Compound, Space group, Case, Functional, Remark, Result
VMo gate on amorphous hafnium oxide, -, -, ML-DFT (r2SCAN), a learned potential made the glass; this method failed a lab check, "effective gate work function φ_m,eff 3.8 eV"
Ca0.5Pb0.5TiO3/KTaO3 on SrTiO3(001), -, -, an ML model of a dielectric-dependent hybrid + SOC, this method failed a lab check, valence band lineup (Ca0.5Pb0.5TiO3 measured from KTaO3) 1.5 eV
amorphous Sn61Si20W19 oxide, -, -, ML-r2SCAN+rVV10, a learned potential made the glass, mass density 5.6 g/cm^3
Ni4SnP10, R3m, "Ni vacancy migration, ion charge: 1, path: the easiest", ML-r2SCAN on a learned potential's paths, -, diffusion energy barrier 2.2 eV
monolayer hafnium diselenide/aluminum(111), -, -, ML-r2SCAN+rVV10 with HSE06 band edges, this method failed a lab check, electron injection barrier 0.2 eV
(211)-oriented Tm2MgGe2 surface, P4/mbm, -, ML-DFT (r2SCAN), -, electron work function 3.7 eV
Zr2Ni(211) on silver selenate (111), -, -, ML-r2SCAN+rVV10 with HSE06 band edges, this method failed a lab check, electron injection barrier -0.1 eV
amorphous S0.58Te0.17Ge0.1As0.09Si0.06, -, -, ML-r2SCAN+D3, a learned potential made the glass, form. energy -0.2 eV/atom
amorphous Sn0.6In0.24Al0.16O1.8, -, -, ML-r2SCAN+rVV10, a learned potential made the glass, modulus of elasticity in tension 129 GPa
SrYAgSe3, C2/m, -, ML-r2SCAN+rVV10, -, enthalpy of formation -1.7 eV/atom
Pd2B(101) grown on Ca3BN3(110), -, -, ML-r2SCAN+rVV10, this method failed a lab check, work of interfacial separation 1.6 J/m2
amorphous La56Si36Ta8 oxynitride with 30% N, -, -, ML-DFT (r2SCAN), a learned potential made the glass, predicted E_g including tail states 3.1 eV